interface of Cd0.5Mg0.5Te with Hg0.1875Zn0.8125Te, strained to ZnTe (001) by ML-HSE06+SOC (remark: this method failed a lab check) => electron barrier from the first layer into the second -0.21 eV
interface of In0.4375Al0.5625As with In0.25Ga0.75As0.3125Sb0.6875, strained to GaSb (001) by ML-HSE06+SOC (remark: this method failed a lab check) => electron barrier from the first layer into the second -0.16 eV
In0.125Ga0.875As/Zn0.0625Mg0.9375S on GaAs(001) by ML-HSE06+SOC (remark: this method failed a lab check) => electron barrier from the first layer into the second 0.67 eV
interface of In0.5Ga0.5As with AlAs0.6875Sb0.3125, strained to In0.375Al0.625As (110) by ML-HSE06+SOC (remark: this method failed a lab check) => electron barrier from the first layer into the second 0.68 eV
interface of In0.3125Ga0.6875As0.3125Sb0.6875 with indium arsenide, strained to InAs (001) by ML-HSE06+SOC (remark: this method failed a lab check) => electron barrier from the first layer into the second -0.50 eV
interface of In0.9375Ga0.0625P with Si0.25Ge0.75, strained to Ge (110) by ML-HSE06+SOC (remark: this method failed a lab check) => electron barrier from the first layer into the second 0.03 eV
interface of In0.625Al0.1875Ga0.1875As with In0.25Al0.75As, strained to Al0.6875Ga0.3125P0.625Sb0.375 (110) by ML-HSE06+SOC (remark: this method failed a lab check) => electron barrier from the first layer into the second 0.48 eV
interface of InAs0.9375Sb0.0625 with indium antimonide, strained to AlAs (110) by ML-HSE06+SOC (remark: this method failed a lab check) => electron barrier from the first layer into the second 0.18 eV
interface of Hg0.5625Zn0.3125Cd0.125S0.125Se0.875 with indium arsenide, strained to In0.75Al0.25As (001) by ML-HSE06+SOC (remark: this method failed a lab check) => electron barrier from the first layer into the second 0.20 eV
interface of Mg0.125Cd0.1875Zn0.6875O with Al0.5625Ga0.4375N, strained to ZnO (10−10) by ML-HSE06+SOC (remark: this method failed a lab check) => electron barrier from the first layer into the second 1.13 eV
interface of Al0.4375Ga0.5625As0.0625Sb0.9375 with indium arsenide, strained to GaSb (001) by ML-HSE06+SOC (remark: this method failed a lab check) => electron barrier from the first layer into the second -1.23 eV
interface of Si0.59375Ge0.40625 with Si0.71875Ge0.28125, strained to Si (110) by ML-HSE06+SOC (remark: this method failed a lab check) => electron barrier from the first layer into the second -0.03 eV